Machine-learning estimates, not calculations

We ran ML-DFT-HSE06 on a nearest-neighbor Li_Si–Be_Si pair in α-quartz SiO2 and found that its binding energy (positive if they attract) (Fermi level at mid-gap) is -0.01 eV.
When a nearest-neighbor Nb_Ge–N_O pair in rutile GeO2 (P42/mnm, tetragonal) is calculated with ML-estimated DFT-HSE06, the binding energy (positive if they attract) (between neutral defects) is 2.21 eV.